ML-r2SCAN meta-GGA predicts that triclinic Rb2U3O14Pu2 (No. 2) has a mean LO phonon frequency ωLO of 48 meV. ML-r²SCAN+rVV10 and r²SCAN predicts that tetragonal BeCdSe2 (No. 122) has a mean LO phonon frequency ωLO of 33 meV.